compound & space group & case & method & remark & result \\
\hline
Pm-3m HoRh(110) on P63/mmc Ru(10-11) & - & - & ML-r2SCAN+rVV10 & this method failed a lab check & work of separation 4.03 J m-2 \\
fcc ruthenium & - & dilute solid solution of zinc & ML-r2SCAN meta-GGA & - & solution energy E$_{sol}$ (elemental solute reference) 0.24 eV \\
C$_5$H$_6$OCr & No. 19 & - & ML-r2SCAN+rVV10 & - & electron effective mass 8.9 m₀ \\
single-layer SnSe in contact with Ga (010) & - & - & ML-r2SCAN+rVV10 with HSE06 band edges & this method failed a lab check & E$_c$ − E$_F$ at the interface 0.71 eV \\
ZnMgSe (Zn fraction 0.875)–ZnSe heterointerface, strained to GaAs (001) & - & - & ML-HSE06+SOC & this method failed a lab check & VBM of Zn$_{0.875}$Mg$_{0.125}$Se relative to ZnSe -0.10 eV \\
Cu$_3$MoO$_3$ & No. 139 & - & ML-r2SCAN+U & - & ΔE$_f$ -0.96 eV/atom \\
melt-quenched amorphous Nb$_{0.91}$Si$_{0.09}$ (density 2.219 g/cm³) & - & - & ML-r2SCAN+rVV10 & a learned potential made the glass & Young's modulus 127 GPa \\
glassy Ge$_{0.11}$Sb$_{0.2}$Te$_{0.69}$ & - & - & ML-HSE06 hybrid DFT & a learned potential made the glass & predicted band gap E$_g$ excluding band-tail states 1.17 eV \\
Cs & I41/amd & dilute Ag solute & ML-r2SCAN meta-GGA & - & solution energy E$_{sol}$ (elemental solute reference) 0.60 eV \\
glassy H-Si (45 at.% Si, balance H, density 2.048 g/cm³) & - & - & ML-r2SCAN+rVV10 & a learned potential made the glass & formation energy per atom (E$_{form}$) 0.19 eV/atom \\
glassy Nb$_{0.71}$Hf$_{0.29}$O$_{2.355}$ & - & - & ML-r2SCAN meta-GGA & a learned potential made the glass & zero-frequency dielectric constant 20.8 \\
SrCu3Ir2 & I4/mmm & - & ML-r2SCAN meta-GGA & - & plasma energy ħω_p 3.45 eV \\
ScPd$_3$Sn & No. 63 & - & ML-r2SCAN meta-GGA & - & predicted bandgap energy 0.00 eV \\
amorphous Si48La34Ni10B8 oxynitride with 42% N & - & - & ML-r2SCAN meta-GGA & a learned potential made the glass & zero-frequency dielectric constant 14.7 \\
Mg$_2$Ti$_5$Cu$_2$O$_{14}$(001) surface & No. 2 & from the bulk band edges & ML-HSE06 hybrid DFT & - & VBM depth below vacuum 7.53 eV \\
Ga$_2$Si$_2$GeO$_9$ & No. 35 & - & ML-r2SCAN+U+rVV10 & - & modulus of rigidity 141 GPa \\
lutetium tantalate & No. 15 & - & ML-HSE06 hybrid DFT & - & high-frequency dielectric constant ε$_∞$ 4.15 \\
antimony & No. 166 & dilute solid solution of tungsten & ML-r2SCAN+rVV10 & - & solution energy E$_{sol}$ (elemental solute reference) 3.23 eV \\
amorphous W44Si38Fe18 oxide & - & - & ML-r2SCAN+rVV10 & a learned potential made the glass & material density 4.28 g/cm^3 \\
P63/mmc WSe2(0001) on I-42m Ag2BaGeS4(001) & - & - & ML-r2SCAN+rVV10 with HSE06 band edges & - & VBM of WSe$_2$ relative to Ag$_2$BaGeS$_4$ 0.17 eV \\
In$_4$ZnC$_2$ & No. 63 & - & ML-r2SCAN meta-GGA & - & plasma energy ħω_p 4.44 eV \\
glassy Zn$_{0.35}$Al$_{0.31}$In$_{0.23}$Sn$_{0.11}$O$_{1.38}$ & - & - & ML-r2SCAN meta-GGA & a learned potential made the glass & zero-frequency dielectric constant 12.5 \\
Zn3Ga2P4 & C2/c & - & ML-r2SCAN+rVV10 & - & B$_0$ 81 GPa \\
Ta$_{0.8}$Nb$_{0.2}$O$_{2.5}$/4H-SiC & - & - & ML-r2SCAN with hybrid band edges & a learned potential made the glass; this method failed a lab check & conduction band discontinuity (barrier for electrons) 0.15 eV \\
Mg$_5$Ag$_2$(001) surface & No. 15 & - & ML-r2SCAN meta-GGA & - & workfunction 3.72 eV \\
Ta2Ni2Co & Immm & - & ML-r2SCAN meta-GGA & - & modulus of rigidity 84 GPa \\
Ba$_3$SrNb$_2$O$_9$(10-10) surface & No. 164 & from the bulk band edges & ML-r2SCAN meta-GGA & - & VBM depth below vacuum 4.23 eV \\
Ag$_2$CdGeTeSe$_3$ & No. 8 & substitutional Al impurity at the Ge site, in the growth that favours it most & ML-r2SCAN+rVV10 with HSE06 band edges & further charges may be stable & defect formation energy at mid-gap 0.47 eV \\
Y$_3$Ge$_5$/CdTe (110) contact & - & - & ML-r2SCAN meta-GGA & - & specific interface energy γ$_i$ -0.23 J m-2 \\
Li$_2$ZrWN$_4$(230) surface & No. 31 & from the bulk band edges & ML-HSE06 hybrid DFT & - & VBM depth below vacuum 5.30 eV \\
Ti$_5$Si$_3$ (10-10) [P6$_3$/mcm]/GaAs (100) [F-43m] & - & - & ML-r2SCAN+rVV10 & this method failed a lab check & work of separation 3.07 J m-2 \\
Sc$_6$PdC$_4$ & No. 63 & - & ML-r2SCAN meta-GGA & - & B$_0$ 123 GPa \\